Estimated by a model fitted to DFT

## hafnon, HfSiO4, nearest-neighbor pair of tungsten substituting for silicon and an arsenic atom occupying a silicon site
ML-estimated HSE06 results
binding energy for As_Si(+1) + W_Si(0) → As_Si–W_Si(+1): 0.08 eV

## 4H-SiC, nearest-neighbour configuration of the As-on-Si substitution and S occupying one C site
ML-estimated HSE06 results
binding energy for As_Si(+1) + S_C(+2) → As_Si–S_C(+3): -1.49 eV

## zinc-blende GaAs (space group F-43m), nearest-neighbor pair of Y in place of one Ga atom and Sc substituting for Ga
ML-HSE06 results
binding energy of the pair in charge state 0: -0.01 eV

## monoclinic HfO2, Mo on Hf's site next to Sr on Hf's site
ML-HSE06 results
remark: shallow levels aren't counted
transition level above valence band (-2/-3): 5.08 eV

## diamond cubic Si (space group Fd-3m), Se on the Si sublattice next to the K_i defect
ML-estimated HSE06 results
remark: shallow levels aren't counted
thermodynamic charge transition level (+1/0) from the valence band: 1.11 eV

## diamond, O on C's site next to Pd on C's site
surrogate HSE06 results
remark: shallow levels aren't counted
transition level above valence band (-1/-2): 4.27 eV

## Al2O3, interstitial Ru, q = +3, θ-phase
surrogate r2SCAN results
migration barrier: 1.35 eV

## crystalline InGaZnO4, with Ga and Zn ordered in rows, single Hf atom replacing Zn paired with Re at a site normally held by In at nearest-neighbour distance
ML-estimated HSE06 results
binding energy with pair and constituents neutral: 0.22 eV

## monoclinic ZrO2, interstitial Fe atom, q = +1
ML-r2SCAN results
migration energy: 2.72 eV

## MgO (space group Fm-3m), Ge migration by the interstitial mechanism, rock-salt, charge +4
estimated r2SCAN results
hopping barrier for long-range diffusion: 2.38 eV

## GaN, Ag interstitial carrying total charge +1, wurtzite
ML-estimated r2SCAN results
long-range migration barrier: 0.79 eV

## zinc-blende ZnS (space group F-43m), K atom occupying a Zn site beside Ag in place of one Zn atom
ML-predicted HSE06 results
remark: shallow levels aren't counted
transition level below conduction band (+1/0): 3.24 eV

## wurtzite ZnO, complex of Be at a site normally held by Zn and an interstitial Ni atom at nearest-neighbour separation
ML-estimated HSE06 results
remark: shallow levels aren't counted
+1/0 charge-state transition energy above the VBM: 2.33 eV

## ZrSiO4 (space group I41/amd), Mo on the Si site next to Na at a Si site
ML-estimated HSE06 results
remark: shallow levels aren't counted
+1/0 level, VBM-referenced: 1.84 eV

## 2H-WSe2, niobium substituting for tungsten beside lithium at a tungsten site
ML-estimated HSE06 results
E_B (neutral): 0.72 eV

## β-Ga2O3, F at a site normally held by O as a nearest neighbour of an extra N atom between lattice sites
ML-estimated HSE06 results
binding energy (positive if they attract) (between neutral defects): 2.41 eV

## LiTaO3 (space group R3c), interstitially diffusing Fe [+3], rhombohedral
ML-r2SCAN results
rate-limiting migration barrier: 2.24 eV

## Y2O3 (space group Ia-3), Si interstitial in the +2 charge state, bixbyite
ML-predicted HSE06 results
migration barrier: 1.72 eV

## Au (space group Fm-3m), migration of interstitial He, fcc
ML-estimated r2SCAN results
migration barrier: 0.16 eV

## α-quartz SiO2, Ga substituting for Si as a nearest neighbour of Sr at a site normally held by Si
ML-predicted HSE06 results
remark: shallow levels aren't counted
ε(+1/0) above the valence band maximum: 1.25 eV

## Hf0.5Zr0.5O2 in hafnia's polar orthorhombic form, with Hf and Zr in alternate (001) planes, Mg_Hf-O_i pair
ML-predicted HSE06 results
remark: shallow levels aren't counted
transition level above valence band (+1/0): 0.84 eV

## AlAs, Si_As with a neighbouring V_As [-2], zinc-blende
ML-predicted r2SCAN results
energy barrier for diffusion (excluding formation): 2.73 eV

## BN, mobile interstitial Co in the 0 charge state, zinc-blende
ML-estimated r2SCAN results
migration barrier: 0.74 eV

## Y3Al5O12 (space group Ia-3d), vanadium migration by the interstitial mechanism, garnet, charge +1
surrogate r²SCAN results
migration barrier: 0.97 eV

## In0.5Ga0.5As, with In and Ga in alternate (001) planes (the real alloy is mostly random), diffusing H interstitials in the -1 charge state
ML-r2SCAN results
diffusion barrier: 0.77 eV

## Ge, Nb_Ge–V_Ge pair [+2], diamond-cubic
ML-predicted r2SCAN results
migration barrier: 1.67 eV